ML-r2SCAN with HSE06 band edges predicts that silicon replacing aluminum in orthorhombic Al4GaP5 (Imm2, orthorhombic) (remark: further charges may be stable) has a charge-state transition level (0/1-) under the CBM of 0.01 eV.
ML-r2SCAN predicts that cubic Ga3ZnPt3 (Ia-3d, cubic) has a Debye-averaged speed of sound of 2.35 km/s.